About these data: all values are estimated by a machine-learned model of the named method and are neither calculated nor measured. Some random noise has been added.

Q: What is the ML-estimated r2SCAN relaxed separation energy per unit area for an interface holding F at a coverage of 0.56 ML between CuZn(110) and CoSi(110) (FeSi structure) (remark: not checked against measurements)? A: 0.17 J/m2.
The film-substrate work of separation (including relaxation, with the impurity remaining on the surface where it is more stable) that ML-estimated r2SCAN+rVV10 assigns to Au(001) on rutile-type IrO2(100) with 11.8 P atoms per square nanometre where the two meet (remark: this method has passed no lab check, and failed one on pairs that react) is about 1.7 J/m².
Method: ML-estimated r2SCAN+rVV10; property: work of separation (relaxed, with the impurity staying on whichever surface gives the lower energy); structure: the Ag(111)/Hf-ended aluminium diboride-type HfB2(0001) interface with C at a coverage of 0.89 ML (remark: this method has passed no lab check, and failed one on pairs that react); value: 1.44 J/m².
Note that the ML-estimated r2SCAN+rVV10 relaxed film-substrate work of separation for a film of TiAl(101) on rhombohedral trifluoride-type AlF3(01-12) with an amount of B equivalent to 0.20 ML at the interface (remark: this method failed a lab check: a work of adhesion's change between two substrates) is 1.0 J/m2.
Next is the Ru(0001)/baryte-type BaSO4(100) junction incorporating B at 1/2 monolayer coverage (remark: not checked against measurements), where ML-estimated r2SCAN puts the relaxed work of separation (impurity left on the energetically preferred surface) at about 0.7 J/m2.
ML-estimated r2SCAN relaxed work of separation for Na(110) deposited over N at a coverage of 1/3 ML on SnO(001) (litharge structure) (remark: not checked against measurements): about 0.62 J/m2.
Going by ML-estimated r2SCAN+rVV10, the relaxed work of adhesion for the Ca(111)/B-ended W2B(001) (CuAl2 structure) stack with 1.00 ML of H between the layers (remark: this method has passed no lab check, and failed one on pairs that react) should be 1.78 J/m².
Applied to an overlayer of NiAl(110) on FeB-type ZrSi(111) with Ti at a coverage of 2/3 ML at the buried interface (remark: not checked against measurements), ML-estimated r2SCAN gives the relaxed film-substrate work of separation as 3.3 J/m².
At the ML-estimated r2SCAN+rVV10 level, the relaxed film-substrate work of separation for the Rh(111)/CaCO3(10-14) (calcite structure) interface after the addition of 11.2 Mg atoms per square nanometre (remark: this method failed a lab check: a work of adhesion's change between two substrates) is 0.6 J/m².
For the Li(110)/α-silicon nitride-type Si3N4(0001) interface with a sheet density of 8.7e14 Mg atoms per cm² (remark: this method failed its lab check), we find the ML-estimated r2SCAN+rVV10 relaxed separation work (lower of the values for leaving the impurity on the film or on the substrate) to be 1.49 J/m2.
